# ML estimates for known or invented materials (not calculations)

compound  space group  functional  shear modulus [GPa]
Co$_{8}$Mn$_{4}$Th  I4/mmm, no. 139  ML-PBEsol  96
BaFe$_{6}$O$_{19}$Ti$_{5}$  I$\bar{4}$, no. 82  ML-r²SCAN  65